Compound  Symmetry  System  Functional  Result
CoTi$_{3}$ (211)  Fm-3m  -  ML-r²SCAN  NH$_{3}$ adsorption energy (r2SCAN) -1.25 eV
LaW6As4  P-6m2  (20-21) surface  an ML model of the study of adsorption in HSE06+D4 (starting from r²SCAN's structures)  H$_{2}$O adsorption energy (HSE06+D4) -1.10 eV
InPdAc (120)  Pnma  -  ML-RPBE  C adsorption energy (RPBE) 3.13 eV
Ni2Be  I4/mmm  (001) surface  ML-r²SCAN  hydrogen adsorption energy calculated with the r²SCAN functional -0.67 eV
SnCo$_{3}$Ge$_{2}$ (21-30)  P6/mmm  -  ML-RPBE  O adsorption energy (RPBE) 0.18 eV
Ni$_{16}$Au$_{6}$As$_{7}$ (100)  Fm-3m  -  ML-RPBE  H adsorption energy (RPBE) -0.30 eV
AuCu$_{3}$ (110)  Pm-3m  -  ML-RPBE  C adsorption energy (RPBE) 3.47 eV
GaIrNi$_{2}$ (113)  P4/mmm  -  ML-BEEF-vdW, on RPBE's structures  O adsorption energy (BEEF-vdW) 0.33 eV